We used a machine-learned model to estimate what the named method would give for every value below; these are not calculations or measurements. Some random noise has been added.

[ML-r2SCAN] The segregation energy per dopant atom for a substitutional In atom at the Si(001) face beneath a layer of Nb3Sn (remark: an idealized interface) is about -1.3 eV.
In the ML-r2SCAN description of V(110) on paratellurite-type TeO2(101) with a sheet density of 1.0e15 C atoms per cm² where the two meet (remark: not checked against measurements), the work of separation is 1.1 J/m2.
With the ML-HSE06 functional, the defect-pair binding energy for the C_i defect next to Sn on the Sr sublattice in tetragonal SrTiO3 (remark: all defects neutral) works out to about 2.8 eV.
Based on ML-HSE06, the pair dissociation energy (energy needed to split the neutral pair into isolated neutral defects) for an extra Ag atom between lattice sites adjacent to substitutional Bi on the O site in hexagonal La2O3 is estimated at about 3.3 eV.
Turning to a pair of adjacent defects in silicon comprising Ba substituting for Si and one Hf atom in an interstitial position, the ML-HSE06 pair dissociation energy (energy needed to split the neutral pair into isolated neutral defects) amounts to 2.33 eV.
Checked the ML-r2SCAN interface segregation energy (referenced to the dopant inside the semiconductor, negative if the best interface site attracts it) for an interface between La5Si3 and Ge(001) containing one O atom in an interstitial position (remark: an idealized interface) and got about -4.7 eV.
According to ML-HSE06, the defect-defect binding energy for one Nb atom in an interstitial position with substitutional Br as its nearest neighbour in germanium (remark: all defects neutral) equals 2.2 eV.
Result for a complex of Ag at an interstitial site and Re at a site normally held by Si at nearest-neighbour separation in SiGe, ordered as zinc blende (the real alloy is random), ML-HSE06 level, pairing energy (isolated neutral defects minus neutral pair, positive if bound): 1.8 eV.
Evaluating the pairing energy (isolated neutral defects minus neutral pair, positive if bound) for SiGe (F-43m) with a single B interstitial sitting right next to the Co-on-Si substitution with ML-HSE06 gives 2.42 eV.
Within ML-r2SCAN, the bulk-to-interface transfer energy (dopant energy at the best interface site minus that in the semiconductor) for the N_i defect located at the Ge(111)/Hf5Si3 boundary (remark: an idealized interface) comes to -3.0 eV.
Note that the ML-r2SCAN work of adhesion (energy per area to part the interface into relaxed surfaces, leaving the impurity where the energy is lower) for Pt(111) deposited over an amount of H equivalent to 0.58 ML on rutile-type IrO2(110) (remark: not checked against measurements) is about 0.3 J/m².
The short answer is that the ML-r2SCAN interface segregation energy (referenced to the dopant inside the semiconductor, negative if the best interface site attracts it) for a single Al interstitial at the plane of contact between amorphous Tm0.9Zn0.1O1.45 and Ge(001) (remark: an idealized interface; a learned potential made the glass) is -8.28 eV.
In this work, the relaxed separation work (lower of the values for leaving the impurity on the film or on the substrate) for the Nb(110)/corundum-type Al2O3(11-20) interface with 0.60 ML of O (remark: not checked against measurements) at the ML-r2SCAN level is about 1.9 J/m².
Note on a complex of one vacancy and one Be and one B on adjoining lattice sites in Ge: total binding energy (fully separated minus clustered, neutral charge states throughout) with ML-HSE06 is about 0.9 eV.
